Output of a DFT surrogate for known or invented materials (not calculations).

formula  symmetry  case  functional  remark  result
hexagonal Pt3Al2Sr  P6/mmm  -  ML-DFT (r2SCAN)  -  bulk modulus 138 GPa
CoSi(100)/SrZn2As2(0001) interface  -  -  ML-r2SCAN+rVV10 with HSE06 band edges  this method failed a lab check  n-type barrier height 0.66 eV
trigonal Ga6Nb12Y8N11  P-31m  (10-11) facet  an ML model of the study of adsorption in HSE06+D4 (starting from r2SCAN+rVV10's structures)  -  adsorption energy of sulfur from HSE06 with the D4 dispersion correction -3.38 eV
monoclinic ZnCa4O5  C2/m  (31-2) facet  ML-r2SCAN+rVV10  -  VBM depth below vacuum 4.40 eV
trigonal In3Ca2  P-3m1  -  ML-DFT (r2SCAN)  without LO-TO splitting  highest phonon wavenumber at q = 0 (without LO–TO splitting) 177 cm-1
interface of SrTi0.75Sn0.25O3 with NaSbO3 (substrate: SrTiO3(001))  -  -  an ML model of a dielectric-dependent hybrid+SOC  this method failed a lab check  conduction-band offset (NaSbO3 minus SrSn0.25Ti0.75O3) -1.32 eV
tetragonal CoFe2  I4/mmm  (101) facet  ML-DFT (r2SCAN)  -  surface energy σ 2.91 J m⁻²
Ru(10-10)/monolayer GeS junction  -  -  ML-r2SCAN+rVV10  -  energy per unit area to separate the interface into unrelaxed slabs 3.76 J m⁻²
crystalline CrTa on top of a-Al2O3  -  -  ML-DFT (r2SCAN)  a learned potential made the glass; this method failed a lab check  Φm,eff 3.98 eV
interface of Ga0.9375In0.0625As with Al0.125In0.875P (substrate: InP(110))  -  -  ML-HSE06+SOC  this method failed a lab check  valence-band offset (In0.0625Ga0.9375As minus In0.875Al0.125P) 0.61 eV
MgAl2SnAs4  I-42m  (001) surface  ML-r2SCAN+rVV10  -  surface energy σ 1.04 J m⁻²
silicon barium aluminum oxynitride glass (Si0.74Ba0.17Al0.09O0.93N0.57)  -  -  ML-r2SCAN+rVV10  a learned potential made the glass  formation energy -2.30 eV atom⁻¹
P in Al at 550 K  -  -  ML-DFT (r2SCAN)  -  grain boundary segregation free energy -0.59 eV
Ca2CuO2Br2 (2L)  -  -  ML-r2SCAN+rVV10  this method failed a lab check  work of separation 0.274 J m⁻²
Sc4YO4  I4/m  -  ML-r2SCAN+rVV10  -  E_form -2.86 eV atom⁻¹
Pnma LaYO3(100) on R-3c Al2O3(0001), fit 2  -  -  ML-r2SCAN+rVV10  this method failed a lab check  work of separation 2.07 J m⁻²